Estimated by a model fitted to DFT

crystal, space group, case, functional, remark, result
c-silicon, -, Na_i–Fe_i complex, ML-HSE06 hybrid DFT, shallow levels aren't counted, double donor level (+2/+1) above Ev 0.33 eV
α-Al2O3, R-3c, N on O's site next to P on O's site, ML-HSE06 hybrid DFT, shallow levels aren't counted, double donor level (+2/+1) above Ev 2.66 eV
4H-SiC, P63mc, O on C's site next to Pt on Si's site, surrogate HSE06 hybrid DFT, shallow levels aren't counted, acceptor level (0/-1) above Ev 2.28 eV
m-zirconium dioxide, -, Na_i–Be_Zr complex, surrogate HSE06 hybrid DFT, shallow levels aren't counted, double donor level (+2/+1) above Ev 0.54 eV
c-indium(III) oxide, -, S_O–S_O complex, surrogate HSE06 hybrid DFT, shallow levels aren't counted, transition level (+4/+2) above Ev 0.92 eV
ferroelectric orthorhombic hafnia, -, W_Hf–C_O complex, estimated HSE06 hybrid DFT, shallow levels aren't counted, transition level (-3/-4) above Ev 5.36 eV
monoclinic gallium(III) oxide, -, Fe_i–K_Ga complex, ML-HSE06 hybrid DFT, shallow levels aren't counted, double donor level (+2/+1) above Ev 0.66 eV
2H-WS2, P63/mmc, Al on W's site next to K on W's site, ML-predicted HSE06 hybrid DFT, shallow levels aren't counted, double acceptor level (-1/-2) above Ev 0.62 eV
wurtzite AlN, P63mc, As on N's site next to Li on Al's site, ML-predicted HSE06 hybrid DFT, shallow levels aren't counted, transition level (+4/+3) above Ev 0.69 eV
disilicon dinitride oxide, "Cmc2_1, orthorhombic", Vac_N–Ni_Si complex, ML-predicted HSE06 hybrid DFT, shallow levels aren't counted, double acceptor level (-1/-2) above Ev 4.24 eV
wurtzite gallium(III) nitride, -, Cr_i–Y_Ga complex, ML-estimated HSE06 hybrid DFT, shallow levels aren't counted, donor level (+1/0) above Ev 2.74 eV
rutile TiO2, P42/mnm, Ga on Ti's site next to interstitial Cr, ML-predicted HSE06 hybrid DFT, shallow levels aren't counted, triple donor level (+3/+2) above Ev 0.3 eV
zinc-blende gallium(III) arsenide, -, Ti_Ga–Ti_Ga complex, estimated HSE06 hybrid DFT, shallow levels aren't counted, double donor level (+2/+1) above Ev 0.33 eV
rock-salt magnesia, -, K_i–N_O complex, ML-estimated HSE06 hybrid DFT, shallow levels aren't counted, donor level (+1/0) above Ev 1.94 eV
h-boron nitride, "P6_3/mmc, hexagonal", F_i–N_B complex, surrogate HSE06 hybrid DFT, shallow levels aren't counted, donor level (+1/0) above Ev 2.12 eV
rutile germania, "P4_2/mnm, tetragonal", Zn_Ge–Ca_Ge complex, estimated HSE06 hybrid DFT, shallow levels aren't counted, double acceptor level (-1/-2) above Ev 1.5 eV
beta-Si3N4, P63/m, Sn on Si's site next to interstitial C, ML-HSE06 hybrid DFT, shallow levels aren't counted, triple acceptor level (-2/-3) above Ev 5.67 eV
quartz (silicon dioxide), "P3_221, trigonal", B_Si–As_Si complex, surrogate HSE06 hybrid DFT, shallow levels aren't counted, donor level (+1/0) above Ev 0.73 eV
C-type scandia, -, N_i–Cu_Sc complex, ML-estimated HSE06 hybrid DFT, shallow levels aren't counted, double acceptor level (-1/-2) above Ev 3.33 eV
C, Fd-3m, Sn on C's site next to interstitial Ni, surrogate HSE06 hybrid DFT, shallow levels aren't counted, acceptor level (0/-1) above Ev 4.18 eV
CuAu-I ordered InGaAs2, P-4m2, "Cl on As's site next to interstitial H, an ordered alloy", surrogate HSE06 hybrid DFT, shallow levels aren't counted, transition level (+3/+1) above Ev 0.1 eV
HZO, "Pc, monoclinic", "Vac_Hf–Mg_Zr complex, an ordered alloy", estimated HSE06 hybrid DFT, shallow levels aren't counted, double acceptor level (-1/-2) above Ev 1.57 eV